Estimates, from a fitted model

Columns: ML-estimated energy of formation [eV/atom]; ML-estimated modulus of elasticity [GPa]; ML-estimated bulk modulus [GPa]
TlRb₃S₂ | -1.0 18.6 17.2
Mn₂TeO₄ | -1.7 76 72
TlBrF₄ | -1.4 24.5 20.2
LuMnH5 | -0.38 116 75
CeSn2 | -0.68 86 59
BiS0.85Se0.15I | -0.39 30.7 23.9
monoclinic CaPb₂O₅ (C2/m) | -1.6 116 110
orthorhombic MoTe₆ (Cmcm) | -0.07 33.0 25.7